Estimates from a network trained on simulations

Formula; Space group; Method; Result
orthorhombic Ra2Sb2O7; Imma; ML-r2SCAN; maximum polar-mode LO frequency ω_LO 727 cm^-1
Ba4Ir2O9; P-3m1; ML-r2SCAN; absolute spin polarisation at the Fermi level 97.8 %
tetragonal SrCrSi4O10; P4/ncc; ML-r²SCAN+U shifted to the HSE06 gap; estimated blueshift of the absorption onset from the bandgap 0.606 eV
tetragonal FrCaH2F; P4/mmm; ML-r²SCAN shifted to the HSE06 gap; refractive index for 589 nm light polarised normal to the c axis 1.77